crystal	symmetry	system	method	energy cost of swapping two nearby atoms [eV]
Ca₃Al₂Ge₂	Immm, orthorhombic	Al–Ge exchange defect, charge: 0	ML-DFT (r2SCAN)	0.7
Ba₃PbN	Pm-3m, cubic	Ba–Pb exchange defect, charge: 0	ML-DFT (r2SCAN)	2.5
Ra₃Re₄O₁₇	P6₃/mmc, hexagonal	O–Ra exchange defect, charge: 0	ML-r2SCAN+U	6.8
CdP₂	I4₁22, tetragonal	P–Cd exchange defect, charge: 0	ML-r2SCAN+rVV10	2.8
MgSiSb2	I-42d	Sb and Mg on each other's sites, charge: 0	ML-r2SCAN+rVV10	1.9
BaFeN₃	Cmcm, orthorhombic	Fe–Ba exchange defect, charge: 0	ML-DFT (r2SCAN)	5.5
MoRh₂Ir	Cmcm, orthorhombic	Ir–Rh exchange defect, charge: 0	ML-DFT (r2SCAN)	0.2
FeRuSi	P-62m, hexagonal	Ru–Fe exchange defect, charge: 0	ML-DFT (r2SCAN)	0.4
RbSbSe2	P-1	Rb and Sb on each other's sites, charge: 0	ML-r2SCAN+rVV10	0.9
Sr₃Ga₂N₄	C2/c, monoclinic	Ga–Sr exchange defect, charge: 0	ML-DFT (r2SCAN)	4.1
ordered ZrGe₁.₅Si₀.₅	Pmma, orthorhombic	Ge–Si exchange defect, charge: 0	ML-DFT (r2SCAN)	0.0
K2V13Zn13	R3m	Zn and K on each other's sites, charge: 0	ML-DFT (r2SCAN)	1.6
YCuGe	Pnma	Cu and Ge on each other's sites, charge: 0	ML-DFT (r2SCAN)	1.5
InRhO₃ perovskite	-	In–Rh exchange defect, charge: 0	ML-DFT (r2SCAN)	1.9
Ba₅Pt₂AlO₁₁	Pnma, orthorhombic	Pt–Al exchange defect, charge: 0	ML-DFT (r2SCAN)	1.3
MnWO₄	Pnma, orthorhombic	O–W exchange defect, charge: 0	ML-r2SCAN+U	8.7
VBe₂C₂	P-3m1, trigonal	Be–C exchange defect, charge: 0	ML-DFT (r2SCAN)	3.1
Co2ZrAl	Fm-3m	Al and Zr on each other's sites, charge: 0	ML-DFT (r2SCAN)	2.0
MnZnSi	P4/nmm	Zn and Si on each other's sites, charge: 0	ML-DFT (r2SCAN)	0.5
Sc₅In₆As₂C₇N	Immm, orthorhombic	C–As exchange defect, charge: 0	ML-DFT (r2SCAN)	2.9
BaPO₃F	P2₁/c, monoclinic	O–Ba exchange defect, charge: 0	ML-DFT (r2SCAN)	7.5
CoN	F-43m	Co and N on each other's sites, charge: 0	ML-DFT (r2SCAN)	5.3
La₂YPo₃	P-3m1, trigonal	Po–La exchange defect, charge: 0	ML-DFT (r2SCAN)	4.1
Rh₂MnMg	Fm-3m, cubic	Mg–Mn exchange defect, charge: 0	ML-DFT (r2SCAN)	0.1
Pd₂ZrAl	Fm-3m, cubic	Al–Pd exchange defect, charge: 0	ML-DFT (r2SCAN)	1.2
Ba₂Ir₃As₃	P-6m2, hexagonal	As–Ir exchange defect, charge: 0	ML-DFT (r2SCAN)	2.0
Sr₅Ta₅O₁₇	Pnnm, orthorhombic	Ta–Sr exchange defect, charge: 0	ML-DFT (r2SCAN)	4.0
Mg2ZnAl2	C2/c	Al and Mg on each other's sites, charge: 0	ML-DFT (r2SCAN)	0.5
Sm₂LaYP₄	P2/m, monoclinic	La–Y exchange defect, charge: 0	ML-DFT (r2SCAN)	0.0
Ag₃ZnIn	P-1, triclinic	Ag–Zn exchange defect, charge: 0	ML-DFT (r2SCAN)	0.0
Fe₃Si	Pnma, orthorhombic	Si–Fe exchange defect, charge: 0	ML-DFT (r2SCAN)	1.2
TiCu2	I4/mmm	Cu and Ti on each other's sites, charge: 0	ML-DFT (r2SCAN)	1.7